Machine-learning estimates, not calculations

wurtzite aluminium nitride (P63mc), Ga_{Al}-Sn_{Al} associate; estimated HSE06 (remark: shallow levels aren't counted); transition level above valence band (+1/-1) 4.49 eV
m-hafnium(IV) oxide, Mn_{Hf}-O_{i} associate; estimated HSE06 (remark: shallow levels aren't counted); transition level above valence band (+2/+1) 0.72 eV
low quartz (silicon(IV) oxide), C_{Si}-Y_{Si} associate; ML-predicted HSE06 (remark: shallow levels aren't counted); transition level above valence band (+2/+1) 0.07 eV
diamond cubic Si (Fd-3m), interstitial Co next to interstitial Mn; ML-HSE06 (remark: shallow levels aren't counted); transition level above valence band (+1/0) 0.81 eV
alpha-gallium mononitride, Sn_{Ga}-Ni_{i} associate; ML-estimated HSE06 (remark: shallow levels aren't counted); transition level above valence band (+3/+2) 0.18 eV
monoclinic HfZrO4 (hafnium zirconate) (Pc), H_{i}-Na_{i} associate, ordered alloy; ML-predicted HSE06 (remark: shallow levels aren't counted); transition level above valence band (0/-1) 5.43 eV